Estimates for ideal, clean interfaces

ML-r2SCAN+rVV10 gives Fm-3m Au(110) on Pm-3m Mg3NF3(100) (remark: this method failed a lab check: work of separation) an interface separation energy of 1.26 J/m².